Learned estimates of DFT results for known or invented materials (not first-principles results).

1. Sc$_{2}$SbCu$_{9}$ [R-3m]: ML-r2SCAN reflectivity at 450 nm 54.3 %
2. Sc$_{4}$Ga$_{7}$Ru$_{3}$Pt$_{5}$Rh$_{3}$ [F-43m]: ML-r2SCAN reflectivity at 450 nm 48.2 %
3. S$_{2}$Ti$_{3}$Pd$_{2}$B$_{4}$ [Fmmm]: ML-r2SCAN reflectivity at 450 nm 44.9 %
4. Sc2Sn [Pnma]: ML-r2SCAN reflectivity at 450 nm 45.8 %
5. InRh2Sb [I4/mmm]: ML-r2SCAN reflectivity at 450 nm 49.9 %
6. Mg$_{2}$Pt$_{4}$InB$_{3}$ [P-4m2]: ML-r2SCAN reflectivity at 450 nm 50.6 %
7. Zn$_{2}$Ga$_{7}$Al$_{2}$ [C2/m]: ML-r2SCAN reflectivity at 450 nm 86.1 %
8. CaIr$_{2}$Zr$_{9}$ [I4$_{1}$/amd]: ML-r2SCAN reflectivity at 450 nm 51.0 %
9. ZrSi$_{3}$Ir$_{2}$Os$_{13}$ [Fm-3c]: ML-r2SCAN reflectivity at 450 nm 59.0 %
10. BaCuAuIn2 [I-4m2]: ML-r2SCAN reflectivity at 450 nm 51.9 %
11. MgY$_{6}$Cu$_{8}$ [R-3]: ML-r2SCAN reflectivity at 450 nm 44.3 %
12. Mo2ZnNi9 [P4/mmm]: ML-r2SCAN reflectivity at 450 nm 66.6 %
13. Sc$_{2}$FeP [Cmcm]: ML-r2SCAN reflectivity at 450 nm 44.0 %
14. Zr2Cu2Mn [P4/mbm]: ML-r2SCAN reflectivity at 450 nm 47.3 %
15. Ti$_{4}$Nb$_{4}$MoRh$_{5}$ [P2$_{1}$/m]: ML-r2SCAN reflectivity at 450 nm 56.5 %
16. K$_{3}$Ag$_{2}$PdBr$_{9}$ [P-3m1]: ML-r2SCAN+rVV10 reflectivity at 450 nm 11.9 %
17. Ag$_{2}$Au$_{6}$Ge [Cmmm]: ML-r2SCAN reflectivity at 450 nm 58.3 %
18. Ca$_{2}$TiGa$_{2}$ [C2/m]: ML-r2SCAN reflectivity at 450 nm 48.6 %
19. Pt$_{2}$Cu$_{5}$Ga [Pbam]: ML-r2SCAN reflectivity at 450 nm 55.7 %
20. La3Al3Si2 [Cmcm]: ML-r2SCAN reflectivity at 450 nm 46.3 %
21. Cs2ScSn3Bi8Se9 [C2/m]: ML-r2SCAN reflectivity at 450 nm 47.5 %
22. GaGeSb [Imma]: ML-r2SCAN+rVV10 reflectivity at 450 nm 48.2 %
23. Ir$_{5}$GaAl$_{2}$ [I4/mcm]: ML-r2SCAN reflectivity at 450 nm 55.8 %
24. V$_{6}$CoAl$_{2}$ [P-62m]: ML-r2SCAN reflectivity at 450 nm 55.9 %